At the ML-r2SCAN + spin-orbit coupling level, Ac2LaFr3S6 in C2/m, monoclinic shows a conduction spin splitting coefficient α of 0.0000 eV Å. According to ML-r2SCAN + spin-orbit coupling, paraelectric hexagonal GaYO3 has a conduction spin splitting coefficient α of 0.0000 eV Å. At the ML-r2SCAN + spin-orbit coupling level, PtNa2TeO6 in P-31c, trigonal shows a conduction spin splitting coefficient α of 0.0000 eV Å. According to ML-r2SCAN + spin-orbit coupling, Li2GeO3 in C2/c has a conduction spin splitting coefficient α of 0.0000 eV Å. At the ML-r2SCAN + spin-orbit coupling level, KAgTiO3 in C2/c shows a conduction spin splitting coefficient α of 0.0000 eV Å. According to ML-r2SCAN + spin-orbit coupling, selenium trioxide in P3m1, trigonal has a conduction spin splitting coefficient α of 0.0698 eV Å. At the ML-r2SCAN + spin-orbit coupling level, Ta3LaBa3O12 in R3m, rhombohedral shows a conduction spin splitting coefficient α of 0.1080 eV Å. At the ML-r2SCAN + spin-orbit coupling level, Ag2Ba5F12 in C2/m, monoclinic shows a conduction spin splitting coefficient α of 0.0000 eV Å. At the ML-r2SCAN + spin-orbit coupling level, BeLi4SrCs2O5 in P-1, triclinic shows a conduction spin splitting coefficient α of 0.0000 eV Å. According to ML-r2SCAN + spin-orbit coupling, SmAg3F6 in P21/c has a conduction spin splitting coefficient α of 0.0000 eV Å. At the ML-r2SCAN + spin-orbit coupling level, potassium scandium tungstate in P-3m1, trigonal shows a conduction spin splitting coefficient α of 0.0000 eV Å. At the ML-r2SCAN + spin-orbit coupling level, C6H12N2O6P2In2 in P2_1/c, monoclinic shows a conduction spin splitting coefficient α of 0.0000 eV Å. At the ML-r2SCAN + spin-orbit coupling level, Rh3Sc2Br2Cl3O5 in P-1, triclinic shows a conduction spin splitting coefficient α of 0.0000 eV Å. According to ML-r2SCAN + spin-orbit coupling, NaH2Cl3 in P2_1/m, monoclinic has a conduction spin splitting coefficient α of 0.0000 eV Å. At the ML-r2SCAN + spin-orbit coupling level, BiTeS in C2/m, monoclinic shows a conduction spin splitting coefficient α of 0.0000 eV Å. According to ML-r2SCAN + spin-orbit coupling, CuNa2H4Se2I3 in I-4m2, tetragonal has a conduction spin splitting coefficient α of 0.1065 eV Å. At the ML-r2SCAN + spin-orbit coupling level, GdB3O6 in P21/c shows a conduction spin splitting coefficient α of 0.0000 eV Å. According to ML-r2SCAN + spin-orbit coupling, TlRbK3FrCl6 in P3m1, trigonal has a conduction spin splitting coefficient α of 0.2133 eV Å. At the ML-r2SCAN + spin-orbit coupling level, TiCsKO3 in C2/c, monoclinic shows a conduction spin splitting coefficient α of 0.0000 eV Å. According to ML-r2SCAN + spin-orbit coupling, La2H3RbCl8O2 in P63mc has a conduction spin splitting coefficient α of 0.0596 eV Å. At the ML-r2SCAN + spin-orbit coupling level, K2Ca6Cd2O9 in P3 shows a conduction spin splitting coefficient α of 0.0607 eV Å. According to ML-r2SCAN + spin-orbit coupling, Ga3GdB2O9 in C2/m, monoclinic has a conduction spin splitting coefficient α of 0.0000 eV Å. At the ML-r2SCAN + spin-orbit coupling level, CsLaIn4I8 in C2/m shows a conduction spin splitting coefficient α of 0.0000 eV Å. At the ML-r2SCAN + spin-orbit coupling level, Mg5CN4Cl2 in P21212 shows a conduction spin splitting coefficient α of 0.0559 eV Å. According to ML-r2SCAN + spin-orbit coupling, Bi2MgBa2 in P-3c1, trigonal has a conduction spin splitting coefficient α of 0.0000 eV Å. According to ML-r2SCAN + spin-orbit coupling, Pa2BaAg2O7 in I4/mmm, tetragonal has a conduction spin splitting coefficient α of 0.0000 eV Å. At the ML-r2SCAN + spin-orbit coupling level, Th2LaGeN5 in I4/mcm, tetragonal shows a conduction spin splitting coefficient α of 0.0000 eV Å. At the ML-r2SCAN + spin-orbit coupling level, ScSiF7 in P2_1/m, monoclinic shows a conduction spin splitting coefficient α of 0.0000 eV Å. At the ML-r2SCAN + spin-orbit coupling level, NiTe12W9Se7 in I4_1, tetragonal shows a conduction spin splitting coefficient α of 0.3135 eV Å. According to ML-r2SCAN + spin-orbit coupling, Tl3CoS4 in C2 has a conduction spin splitting coefficient α of 0.2866 eV Å. At the ML-r2SCAN + spin-orbit coupling level, Rh6Pt2Cd9HfO24 in I4/mmm, tetragonal shows a conduction spin splitting coefficient α of 0.0000 eV Å. At the ML-r2SCAN + spin-orbit coupling level, CaBeI4 in P21/c shows a conduction spin splitting coefficient α of 0.0000 eV Å.